Crystal & Functional & Remark & n-type SBH [eV] \\
\hline
monolayer MoSe2 on 1T-TaS2 & ML-r²SCAN+rVV10 with HSE06 band edges & this method failed a lab check & 1.27 \\